# Estimates from a network trained on simulations for known or invented materials

InMg$_2$Ti$_6$Zn$_2$Zr$_9$ [P4/mmm, #123] by ML-DFT-r2SCAN => elastic modulus c$_{66}$ 35.7 GPa
Mn$_3$Nb$_6$O$_{11}$ [P-3m1, #164] by ML-r2SCAN+U and HSE06 => IR intensity summed over all modes 20306 km/mol